These calculated values have been blurred a little, so none is exact.

Note that the approximate DFT-HSE06 (0/−) CTL below the CBM for the vacancy–scandium complex (VO–ScHf) in monoclinic HfO2 (P2_1/c, monoclinic) is 0.9 eV.
Estimated E_c − E_F at the interface for YIn3 in contact with ZnO(0001) (remark: this method failed its lab check) (approximate r2SCAN with HSE06 band edges): about -1.1 eV.
As for a bilayer with PtSe2 on top of ZrNI (remark: this method failed a lab check: barrier for holes), the band offset VBM(ZrNI) − VBM(PtSe2) with approximate r2SCAN+rVV10 with HSE06 band edges comes out at 0.3 eV.
Applied to nitrogen hopping between interstitial positions in C54 TiSi2 (Fddd, orthorhombic), approximate DFT-r2SCAN gives the barrier to migration in the [0 1 1] direction as about 0.64 eV.
Approximate DFT-HSE06 predicts the binding energy E_b (positive if bound) for neutral pair from neutral constituents for the sulfur–aluminum complex (SGe–AlGe) in Ge-I to be about 1.3 eV.
This section concerns Pna21 ZnGeN2(010) on Pcca BiGaO3(001), whose band offset VBM(ZnGeN2) − VBM(BiGaO3) in approximate r2SCAN+rVV10 with HSE06 band edges is -0.7 eV.
Note on the Si0.75Ge0.25/Si(110) heterostructure with an interfacial Ge or Si atom replaced by Tl (1.19×10¹⁴ atoms/cm²) (remark: the alloy is an ordered stand-in): energy to transfer the dopant from the Si0.75Ge0.25 interior to the interface with approximate DFT-HSE06 is 0.0 eV.
For reference, the approximate DFT-r2SCAN highest TS energy among impurity hops for the boron–vacancy pair moving on the gallium sublattice in zinc-blende GaAs (F-43m, cubic, charge state -3) is 3.5 eV.
Using approximate DFT-r2SCAN, we find that the barrier to migration in the [0 0 1] direction for Ti migration by the interstitial mechanism in ZrSiO4 (I41/amd, zircon-type, charge +4) (remark: In r2SCAN a form with the displaced host atom further from the guest, or the host further rearranged, lies up to 0.6 eV below the lowest compact form) is about 0.60 eV.
The E_c − E_F at the interface for LaIr5 in contact with SiGe(100) (remark: this method failed its lab check), according to approximate r2SCAN with HSE06 band edges, is about 0.56 eV.
Approximate DFT-r2SCAN puts the energy of the substitutional solute deep inside the Ge region, relative to the primary interface site for P_Ge at the GaAs/Ge(110) heterointerface (1.46×10¹⁴ atoms/cm²) at about 0.08 eV.
Result for wide sample 3 of the contact of amorphous Ti0.50Si0.50 on silicon with Si replaced by S at plane 2, site 1 (4 Si neighbours), approximate r2SCAN (VASP, relaxed) level, ΔΦ_Bn: -0.3 eV.
Applied to rhombohedral oxyfluoride-structured YOF(0001) covered by K(110) (remark: this method failed a lab check: a work of adhesion's change between two substrates), approximate r2SCAN+rVV10 gives the work of separation (WoS) as 0.56 J/m2.
The approximate DFT-HSE06 result for the binding energy E_b (positive if bound) for Sc_{Hf}′ + Ti_{Hf}× ⇌ (Sc_{Hf}–Ti_{Hf})′ of the titanium–scandium complex (TiHf–ScHf) in ordered Hf0.5Zr0.5O2 (Pc, monoclinic, ordered alloy) is 0.20 eV.
